Machine-learning estimates, not calculations

| Crystal | Theory | Work of separation [J/m²] |
|---|---|---|
| Bi2TeO6(110) on Bi2MoO6(110) | surrogate r²SCAN+rVV10 | 1 |
| Pa-3 RuSe2(100) on Fm-3m LiI(100) | surrogate r²SCAN+rVV10 | 0.8 |
| I-42d CuInS2(101) on Pbca ZnSb(010) | surrogate r²SCAN+rVV10 | 0.7 |
| P63/mmc Hf(10-11) on C2/m Hf2Te(001) | surrogate r²SCAN+rVV10 | 2.3 |